K₂LiGaP₂ (#164)
functional: ML-HSE06
static relative permittivity: 11.3

Ca2Ag2Se3 (C2/m)
functional: ML-r2SCAN and r2SCAN+rVV10
static relative permittivity: 14.1

ordered TiZn₂.₂₅Cd₀.₇₅O₅ (#9)
functional: ML-r²SCAN
static relative permittivity: 16.7

TbBiO₃ (#185)
functional: ML-r²SCAN
static relative permittivity: 17.7

CaTiO₃ (#62)
functional: ML-r²SCAN
static relative permittivity: 138

K₂RbS₃ (#1)
functional: ML-r2SCAN and r2SCAN+rVV10
static relative permittivity: 5.77

PrPS (#62)
functional: ML-r²SCAN
static relative permittivity: 17.1

TaCd₃Ga₃Si₂W₃O₂₃ (#150)
functional: ML-HSE06
static relative permittivity: 17.2

Na₁₈Fe₈Ni₃H₆O₂₇ (#2)
functional: ML-r2SCAN, with HSE06's ε∞
static relative permittivity: 10.2

C₃H₅N₃S (#14)
functional: ML-r2SCAN+D4
static relative permittivity: 4.22

Nd2ZnGa2O7 (P-421m)
functional: ML-r²SCAN
static relative permittivity: 12.7

Y₃CuO₆ (#148)
functional: ML-r2SCAN+U, with HSE06's ε∞
static relative permittivity: 14.0

α-NbO(PO₄)
functional: ML-r2SCAN and r2SCAN+rVV10
static relative permittivity: 11.3

LaGa₃B₂₀O₃₆ (#46)
functional: ML-r²SCAN
static relative permittivity: 5.44

Co₂GeO₄ (#40)
functional: ML-r²SCAN
static relative permittivity: 9.0

LiCr(SO₄)₂ (#12)
functional: ML-r2SCAN+U and HSE06
static relative permittivity: 7.3

Al₂GeS₄ (#164)
functional: ML-r2SCAN and r2SCAN+rVV10
static relative permittivity: 20.9

HfGe (F-43m)
functional: ML-HSE06+D3
static relative permittivity: 18.7

Sr3BaB8O16 (P2)
functional: ML-r²SCAN
static relative permittivity: 7.1

Sr3Ca3Ta2Mn2Sn2O18 (P21)
functional: ML-r2SCAN+U and HSE06
static relative permittivity: 21.8

CsRbPrCl₅ (#5)
functional: ML-r2SCAN and r2SCAN+rVV10
static relative permittivity: 5.90

ordered Al₀.₅In₁.₅ZnSiAs₄ (#14)
functional: ML-r²SCAN
static relative permittivity: 13.6

InCrO₄ (#14)
functional: ML-r2SCAN+U and HSE06
static relative permittivity: 12.2

SrHf2O5 (Immm)
functional: ML-r²SCAN
static relative permittivity: 25.3